Estimated by a model fitted to DFT

Q: What does surrogate HSE06 give for the complex formed by the oxygen self-interstitial and a barium dopant on a hafnium site in monoclinic hafnium dioxide in P2₁/c (remark: shallow levels aren't counted)?
A: The donor level (0/+1) above E_v is 0.84 eV.